Estimated by a model fitted to DFT

Task: estimate the surrogate HSE06 result for a B–Al defect pair (B_{Zr}–Al_{Zr}) in monoclinic zirconia in P2_1/c.
Answer: pair binding energy (Al_{Zr}^{0} + B_{Zr}^{+1} → (Al_{Zr}–B_{Zr})^{+1}, > 0 is attractive) 1.44 eV